{"compound": "trigonal Np₂SrCs₃O₉", "space_group": "No. 164", "method": "ML-r2SCAN", "predicted band gap [eV]": 0.00}
{"compound": "interface of PbSnO₃ with YInO₃, pseudomorphic on Ba₀.₅Sr₀.₅TiO₃(001)", "method": "an ML model of a dielectric-dependent hybrid + spin-orbit coupling", "remark": "this method failed a lab check", "electron barrier from the first layer into the second [eV]": 1.35}
{"compound": "hexagonal NiTc₃", "space_group": "No. 194", "method": "ML-r2SCAN+rVV10", "shear modulus [GPa]": 162}
{"compound": "amorphous P67Co22Al11 oxide", "method": "ML-r2SCAN+rVV10", "remark": "a learned potential made the glass", "Young's modulus [GPa]": 60}
{"compound": "YPS", "space_group": "Pnma", "method": "ML-r2SCAN", "bulk modulus [GPa]": 87}
{"compound": "amorphous Si48Mg41Ta6Ti5 oxide", "method": "an ML model of a learned potential", "density [g/cm³]": 3.01}
{"compound": "Ba3YMg4", "space_group": "P4/mmm", "method": "ML-r2SCAN", "predicted band gap [eV]": 0.00}
{"compound": "orthorhombic Cu₂Ac₃BaN₄", "space_group": "No. 38", "method": "ML-r2SCAN", "energy of formation [eV per atom]": -0.88}
{"compound": "hexagonal Fe₃Hf₃SiAs₂", "space_group": "No. 189", "system": "(101̄0) slab", "method": "ML-r2SCAN", "work function [eV]": 3.86}
{"compound": "monolayer WSSe (Se side down) on NiAl(110)", "method": "ML-r2SCAN+rVV10 with HSE06 band edges", "remark": "this method failed a lab check", "electron barrier [eV]": 1.08}
{"compound": "Nd2CuO4", "space_group": "P42/ncm", "method": "ML-r2SCAN+U", "bulk modulus [GPa]": 143}
{"compound": "trigonal Na₃Ge₅SbO₁₄", "space_group": "No. 150", "method": "ML-r2SCAN", "bulk modulus [GPa]": 78}